Output of a DFT surrogate for materials that may not exist:

* Ag2CdSiSe2S2 in #7: ML-r2SCAN+rVV10 and r2SCAN mean longitudinal optical phonon energy 25.2 meV
* MgCo2Ni3Ge2O10 in #42: ML-r2SCAN+U mean longitudinal optical phonon energy 68.2 meV
* GaC4Si2I4Cl3 in C2/c: ML-r2SCAN+rVV10 and r2SCAN mean longitudinal optical phonon energy 27.8 meV
* FeP4 in #14: ML-r2SCAN meta-GGA mean longitudinal optical phonon energy 44.2 meV
* RbBiTe2 in R-3m: ML-r2SCAN+rVV10 and r2SCAN mean longitudinal optical phonon energy 13.8 meV
* ZnAu2F8 in P21/c: ML-r2SCAN meta-GGA mean longitudinal optical phonon energy 38.3 meV
* FrAlF4 in #189: ML-r2SCAN meta-GGA mean longitudinal optical phonon energy 33.4 meV
* Ca2Pt3O8 in #12: ML-r2SCAN meta-GGA mean longitudinal optical phonon energy 56.5 meV
* BaSbGaS4 in #11: ML-r2SCAN+rVV10 and r2SCAN mean longitudinal optical phonon energy 24.2 meV
* RbCo3Cr2O8(OH)6 in #166: ML-r2SCAN meta-GGA mean longitudinal optical phonon energy 59.3 meV
* CaTa2O6 in P-31m: ML-r2SCAN meta-GGA mean longitudinal optical phonon energy 74.6 meV
* Ti2Ni2GaBi in P-1: ML-r2SCAN meta-GGA mean longitudinal optical phonon energy 32.8 meV